Machine-learning estimates, not calculations

Ru (0001) [P6_3/mmc]/ZnSe (100) [F-43m] stack / surrogate r2SCAN+rVV10 (remark: this method failed a lab check: work of separation) / ideal work of separation (W_sep): 2.14 J/m2
Ti3AlC2 (0001) [P6_3/mmc]/Co (10-10) [P6_3/mmc] stack / surrogate r2SCAN+rVV10 / ideal work of separation (W_sep): 4.82 J/m2
ZrPtGe (001) [Pnma]/Ti (10-11) [P6_3/mmc] stack / surrogate r2SCAN+rVV10 / ideal work of separation (W_sep): 4.45 J/m2
In2O3 (0001) (corundum type)/Zn (0001) interface / surrogate r2SCAN+rVV10 (remark: this method failed a lab check: a work of adhesion's change between two substrates) / separation work: 1.27 J/m2
Fm-3m Ag(100) on Cmce Ba2PdF6(100) / surrogate r2SCAN+rVV10 (remark: this method failed a lab check: work of separation) / ideal work of separation (W_sep): 0.58 J/m2
Zr3AlN (001) [Cmcm]/Rh (110) [Fm-3m] stack / surrogate r2SCAN+rVV10 / ideal work of separation (W_sep): 5.12 J/m2
TaNi3 (001) [Pmmn]/Mg (10-10) [P6_3/mmc] stack / surrogate r2SCAN+rVV10 / ideal work of separation (W_sep): 3.05 J/m2
Na (110) [Im-3m]/KPrTe2 (0001) [R-3m] stack / surrogate r2SCAN+rVV10 (remark: this method failed a lab check: work of separation) / ideal work of separation (W_sep): 0.27 J/m2
Im-3m K(110) on P63/mmc Ti2InN(0001) / surrogate r2SCAN+rVV10 / ideal work of separation (W_sep): 0.93 J/m2
Mo5Si3 (110) [I4/mcm]/RbDyO2 (10-14) [R-3m] stack / surrogate r2SCAN+rVV10 (remark: this method failed a lab check: work of separation) / ideal work of separation (W_sep): 1.44 J/m2
LiPb (11-20) [R-3m]/Co2MnAl (110) [Fm-3m] stack / surrogate r2SCAN+rVV10 / ideal work of separation (W_sep): 1.9 J/m2
Sn (101) [I4_1/amd]/CrO2 (100) [P4_2/mnm] stack / surrogate r2SCAN+rVV10 / ideal work of separation (W_sep): 1.2 J/m2
WSi2 (110) [I4/mmm]/Tb2O2Te (103) [I4/mmm] stack / surrogate r2SCAN+rVV10 (remark: this method failed a lab check: work of separation) / ideal work of separation (W_sep): 1.49 J/m2
TaP (103) [I4_1md]/Lu (10-10) [P6_3/mmc] stack / surrogate r2SCAN+rVV10 / ideal work of separation (W_sep): 3.45 J/m2
NdGa2 (10-11) [P6/mmm]/AgLaOS (102) [P4/nmm] stack / surrogate r2SCAN+rVV10 (remark: this method failed a lab check: work of separation) / ideal work of separation (W_sep): 1.51 J/m2
TaN (11-20) [P-62m]/InSe (0001) [P6_3/mmc] stack / surrogate r2SCAN+rVV10 (remark: this method failed a lab check: work of separation) / ideal work of separation (W_sep): 0.26 J/m2
LuRh2 (110) [Fd-3m]/Bi2Ir2O7 (110) [Fd-3m] stack / surrogate r2SCAN+rVV10 / ideal work of separation (W_sep): 3.91 J/m2
Mo5Si3 (101) [I4/mcm]/TaSe3 (001) [P2_1/m] stack / surrogate r2SCAN+rVV10 / ideal work of separation (W_sep): 1.9 J/m2
Pnma PdGe(011) on I41/amd Sn(110) / surrogate r2SCAN+rVV10 / ideal work of separation (W_sep): 1.46 J/m2
Ni3Sn4 (001) [C2/m]/ZrSi2 (021) [Cmcm] stack / surrogate r2SCAN+rVV10 / ideal work of separation (W_sep): 1.99 J/m2
Fm-3m Pd(111) on Pnma Ca2Si(001) / surrogate r2SCAN+rVV10 (remark: this method failed a lab check: work of separation) / ideal work of separation (W_sep): 3.07 J/m2
GdAlO3 (001) [Pnma]/BaPdS2 (010) [Cmcm] stack / surrogate r2SCAN+rVV10 / ideal work of separation (W_sep): 0.7 J/m2
NbB (001) [Cmcm]/Co (111) [Fm-3m] stack / surrogate r2SCAN+rVV10 / ideal work of separation (W_sep): 4.18 J/m2
Ru7B3 (0001) [P6_3mc]/AlP (111)A [F-43m] stack / surrogate r2SCAN+rVV10 (remark: this method failed a lab check: work of separation) / ideal work of separation (W_sep): 3.72 J/m2